ML estimates for real and hypothetical materials (not first-principles results).

amorphous Zn50Si32W18 oxide by ML-r²SCAN+rVV10 (remark: a learned potential made the glass) → modulus of elasticity 63 GPa
amorphous Ge24As38Se38 by ML-r²SCAN+rVV10 (remark: a learned potential made the glass) → modulus of elasticity 23.8 GPa
Se0.46S0.31Ge0.23 glass by ML-r²SCAN+rVV10 (remark: a learned potential made the glass) → modulus of elasticity 12.2 GPa
amorphous germanium-antimony-tellurium (26 at.% Ge, 7 at.% Sb and 67 at.% Te) by ML-r²SCAN+rVV10 (remark: a learned potential made the glass) → modulus of elasticity 21.6 GPa
Hf0.64Zn0.36O1.64 glass by ML-r²SCAN+rVV10 (remark: a learned potential made the glass) → modulus of elasticity 130 GPa
silicon boron potassium oxynitride glass (Si0.65B0.22K0.13O0.081N1.076) by ML-r²SCAN+rVV10 (remark: a learned potential made the glass) → modulus of elasticity 163 GPa
Al0.53Si0.34K0.13O1.54 glass by ML-r²SCAN+rVV10 (remark: a learned potential made the glass) → modulus of elasticity 77 GPa
Si0.78Ba0.22Ox glass by ML-r²SCAN+rVV10 (remark: a learned potential made the glass) → modulus of elasticity 56 GPa
Hf0.34W0.26Zr0.23Nb0.17O2.34 glass by ML-r²SCAN+rVV10 (remark: a learned potential made the glass) → modulus of elasticity 83 GPa
tin indium oxide glass (In/(Sn+In) = 0.49) by ML-r²SCAN+rVV10 (remark: a learned potential made the glass) → modulus of elasticity 118 GPa
Se0.81Sn0.11Sb0.08 glass by ML-r²SCAN+rVV10 (remark: a learned potential made the glass) → modulus of elasticity 15.7 GPa
Hf0.67Zr0.17Ta0.16O2.08 glass by ML-r²SCAN+rVV10 (remark: a learned potential made the glass) → modulus of elasticity 141 GPa